Surrogate-model predictions

{"compound": "germanium", "system": "antimony substituting for germanium paired with a C_i interstitial", "method": "ML-estimated HSE06", "binding energy (positive if they attract) (Sb_Ge(+1) + C_i(0) → Sb_Ge–C_i(+1)) [eV]": 0.24}
{"compound": "cubic GaSb", "system": "Ga on Sb's site next to Y on Ga's site", "method": "ML-HSE06", "binding energy (Fermi level at the valence band's top) [eV]": 0.41}
{"compound": "cubic BN", "system": "vanadium interstitial adjacent to a C-for-B substitution", "method": "ML-estimated HSE06", "binding energy (positive if they attract) (C_B(0) + vanadium_i(0) → C_B–vanadium_i(0)) [eV]": 3.34}
{"compound": "rutile GeO2", "system": "single K atom replacing Ge immediately neighbouring a vacancy left by a missing O atom", "method": "estimated HSE06", "remark": "shallow levels aren't counted", "+2/+1 thermodynamic level (from VBM) [eV]": 0.35}
{"compound": "zinc-blende InP", "system": "Ge substituting for In next to the Co interstitial", "method": "ML-predicted HSE06", "remark": "shallow levels aren't counted", "ε(+2/+1) referenced to the valence band edge [eV]": 1.34}
{"compound": "α-Al2O3", "system": "Sc substituting for Al next to a vacancy on the Al site", "method": "estimated HSE06", "energy released by the reaction Sc_Al(0) + v_Al(-3) → Sc_Al–v_Al(-3) [eV]": 0.45}
{"compound": "beta-Ga2O3", "space_group": "C2/m", "system": "Nb_Ga-V_Ga complex", "method": "estimated HSE06", "binding energy of the neutral pair [eV]": 5.19}
{"compound": "c-In2O3", "system": "Zn occupying one In site with one Ca atom in place of a host In atom as its nearest neighbour", "method": "estimated HSE06", "binding energy for E_F pinned at the host's own trapped hole's level [eV]": 0.86}